Machine-learning estimates, not calculations

compound  method  remark  W_sep [J/m²]
Ga₂Te₅ (100) [I4/m] on top of ThO₂ (111) [Fm-3m]  ML-predicted r²SCAN+rVV10  -  0.42
K (110) on WC-terminated W₂C (110) (ζ-Fe2N structure)  ML-predicted r²SCAN+rVV10  this method has passed no lab check, and failed one on pairs that react  1.28
Re(0001) on SrMoO4(001) (scheelite structure)  ML-predicted r²SCAN+rVV10  this method failed a lab check: a work of adhesion's change between two substrates  0.9
Fm-3m K2SnCl6(111) on Fm-3m Tl2PtCl6(111)  ML-predicted r²SCAN+rVV10  -  0.33